# Approximate values from a learned model for materials that may not exist

[ML-r²SCAN] monoclinic Li5NbO5 in C2/m, No. 12: bulk elastic modulus = 103 GPa
[ML-r²SCAN] tetragonal Ba3Al6SiSn3Ge2 in I4/mmm, No. 139: bulk elastic modulus = 48.6 GPa
[ML-r²SCAN] trigonal Pd5Tl3 in P-3m1, No. 164: bulk elastic modulus = 117 GPa
[ML-r2SCAN+U+rVV10] monoclinic CaPtO2 in C2/m, No. 12: bulk elastic modulus = 126 GPa
[ML-r²SCAN] Ti4Al2In2SiC in Pnnm: bulk elastic modulus = 116 GPa
[ML-r²SCAN] cubic Ta6CrAu in Pm-3, No. 200: bulk elastic modulus = 206 GPa
[ML-r2SCAN+rVV10] AgBi4AlTe8 in P-42m: bulk elastic modulus = 30.8 GPa
[ML-r2SCAN+rVV10] monoclinic Fr3Na2H13IrAu3 in P21, No. 4: bulk elastic modulus = 17.7 GPa